ML-r²SCAN gives Ag3Ga14In7Si6 [P-4m2, No. 115] an unscreened plasma frequency of 4.30 eV.
ML-r²SCAN predicts that Sc6Mg5Si [Cmmm] has an unscreened plasma frequency of 2.47 eV.
ML-r²SCAN gives As3Ni6Ru2Si [Cmmm, No. 65] an unscreened plasma frequency of 3.10 eV.
ML-r²SCAN predicts that Sn2GeAs2 [R-3m] has an unscreened plasma frequency of 6.51 eV.
ML-r²SCAN predicts that La2PdPt4Si3 [P-4m2, No. 115] has an unscreened plasma frequency of 4.05 eV.
ML-r²SCAN gives La2RhPd3Al4 [P-4m2] an unscreened plasma frequency of 4.04 eV.
ML-r²SCAN gives Fe4IrNi5Rh2Zn6 [I4/mmm, No. 139] an unscreened plasma frequency of 4.25 eV.
ML-r2SCAN, from the Fermi surface predicts that RbGaC9Te2 [Fmmm] has a mean plasma energy ħω_p of 3.43 eV.
ML-r²SCAN predicts that Sc2Cu5P5 [Pnma] has an unscreened plasma frequency of 1.96 eV.
ML-r²SCAN gives AlCo18Fe8Si4 [Immm, No. 71] an unscreened plasma frequency of 4.74 eV.
ML-r²SCAN gives Al4CuMg [Cmcm, No. 63] an unscreened plasma frequency of 6.00 eV.
ML-r²SCAN gives Ni3Ta [Pmmm, No. 47] an unscreened plasma frequency of 3.79 eV.
ML-r²SCAN predicts that CuScHf2N4 [Cmmm] has an unscreened plasma frequency of 1.70 eV.
ML-r²SCAN gives Ca6MgAg [I4/mmm] an unscreened plasma frequency of 4.10 eV.
ML-r²SCAN gives Al2Mn20Nb6Pt9Rh3 [Pmn2_1, No. 31] a plasma energy ħω_p (r2SCAN) of 1.78 eV.
ML-r²SCAN predicts that OsRu2SnY2 [Cm, No. 8] has an unscreened plasma frequency of 2.58 eV.
ML-r²SCAN predicts that BaCoP2Ru [I-4m2, No. 119] has an unscreened plasma frequency of 3.44 eV.
ML-r²SCAN predicts that Mg3Mn4Al12Ni2Pd2 [C2/m] has an unscreened plasma frequency of 2.71 eV.
ML-r²SCAN predicts that La4Pd3Pt [P4/mmm, No. 123] has an unscreened plasma frequency of 5.08 eV.
ML-r2SCAN+rVV10 gives Cs4Ba6Te3RhCl6 [P4mm] an unscreened plasma frequency of 0.83 eV.
ML-r²SCAN gives Al16Fe4Pd15Ru5 [P4mm, No. 99] an unscreened plasma frequency of 3.41 eV.
ML-r²SCAN gives Sc2SC [R-3m] an unscreened plasma frequency of 1.26 eV.
ML-r²SCAN gives Ru5Sc3Si2 [P4/mbm, No. 127] an unscreened plasma frequency of 3.37 eV.
ML-r²SCAN gives ordered Ta0.5Nb2.5Sn [P-4m2, No. 115] an unscreened plasma frequency of 3.18 eV.
ML-r²SCAN gives CSe2Ti6 [C2/m, No. 12] an unscreened plasma frequency of 2.56 eV.
ML-r²SCAN predicts that Al3In3Se6Sr [Immm, No. 71] has an unscreened plasma frequency of 1.53 eV.
ML-r²SCAN gives MgNbZr2 [Fm-3m, No. 225] an unscreened plasma frequency of 4.69 eV.
ML-r²SCAN gives Ni2InGe [P21/m] an unscreened plasma frequency of 5.63 eV.
ML-r²SCAN predicts that Ho2Co2Tc3Ge2C4 [P2/m] has an unscreened plasma frequency of 2.26 eV.
ML-r²SCAN gives MgPtRh2 [I-4m2] an unscreened plasma frequency of 4.24 eV.
ML-r²SCAN predicts that Pd5Ga6 [Immm] has an unscreened plasma frequency of 5.14 eV.
ML-r²SCAN gives NbTaZn6Zr8 [P4/mmm, No. 123] an unscreened plasma frequency of 2.84 eV.